Read every value below as a machine-learned estimate of what the stated method would give, not as a calculation or measurement. Some random noise has been added.

ML-estimated DFT (r2SCAN) | a single Sc interstitial at the boundary between Si (001) and a film of Bi (remark: an idealized interface) | minimum segregation energy (interface minus semiconductor interior, at the most favourable site) | -1.26 eV
Going by ML-estimated DFT (r2SCAN), the segregation energy (energy change on moving the dopant from inside the semiconductor to its most stable interface site) for the Cd (hcp)/Si (001) interface with substitutional Mg on the Si site (remark: an idealized interface) should be about -2.2 eV.
[ML-estimated DFT (r2SCAN)] The interfacial dopant segregation energy for one H atom in an interstitial position at the Au (fcc)/Si (001) interface (remark: an idealized interface) is -0.57 eV.
For a single Cr interstitial at the Co (hcp)/Si (001) interface (remark: an idealized interface), ML-estimated DFT (r2SCAN) gives the segregation energy as -2.1 eV.
Modelling the RhGa (relaxed from COD 1540930)/Si (111) interface with substitutional Be on the Si site (remark: an idealized interface) with ML-estimated DFT (r2SCAN), one finds that the segregation energy (energy change on moving the dopant from inside the semiconductor to its most stable interface site) is -1.4 eV.
The ML-estimated DFT (r2SCAN) data give the solute segregation energy (energy with the dopant at its preferred interface site less that with it in the semiconductor) for a single In atom replacing Si where MoN meets Si (001) (remark: an idealized interface) as -0.9 eV.
Applied to a single Sn atom replacing Si sitting between the ErS (relaxed from COD 1527342) film and the Si (111) surface (remark: an idealized interface), ML-estimated DFT (r2SCAN) gives the segregation energy (energy change on moving the dopant from inside the semiconductor to its most stable interface site) as -0.55 eV.
The interface segregation energy (lowest-energy interface site minus semiconductor bulk site) for the In-on-Si substitution placed at the HfGe-on-Si (111) interface (remark: an idealized interface), according to ML-estimated DFT (r2SCAN), is -1.0 eV.
The ML-estimated DFT (r2SCAN) number for the dopant segregation energy of Sn substituting for Si at the buried interface of HfSi-covered SiGe (001) (remark: an idealized interface) is about 0.3 eV.
